crystal	symmetry	system	functional	result
(112) Ni4Ir2GaSi surface	P-4m2, tetragonal	-	ML-DFT-r2SCAN	r²SCAN adsorption energy of O 0.1 eV
Mn3Si	P63/mmc	(10-10) surface	an ML model of the study of adsorption in HSE06+D4 (starting from r²SCAN's structures)	adsorption energy ΔE_S calculated with HSE06+D4 -2.3 eV
(001) ZrCuSiP surface	P4/nmm, tetragonal	-	an ML model of the study of adsorption in HSE06+D4 (starting from r²SCAN's structures)	E_ads of CO (HSE06+D4) -1.5 eV
(0001) LaIn6CuN5 surface	R-3m, rhombohedral	-	an ML model of the study of adsorption in HSE06+D4 (starting from r²SCAN's structures)	E_ads of COOH (HSE06+D4) -1.1 eV
(11-1) Ba5NiAg surface	C2/c, monoclinic	-	an ML model of the study of adsorption in HSE06 (starting from r²SCAN's structures)	Ead of O using HSE06 -2.2 eV
(110) L21 Fe2MnGe surface	-	-	ML-RPBE	RPBE adsorption energy of N -1.0 eV
(100) YMn4Si2 surface	P42/mnm, tetragonal	-	an ML model of the study of adsorption in HSE06 (starting from r²SCAN's structures)	Ead of H using HSE06 -0.9 eV
La4NiPb	Immm	(011) surface	an ML model of the study of adsorption in HSE06+D4 (starting from r²SCAN's structures)	adsorption energy ΔE_Cl calculated with HSE06+D4 -3.3 eV